These calculated values have been blurred a little, so none is exact

monoclinic HfO2, Ta–S complex (Ta_{Hf}–S_{O}) | approximate HSE06 (remark: a level of S_O–Ta_Hf may be missing) | (0/-) defect level above the top of the valence band 4.6 eV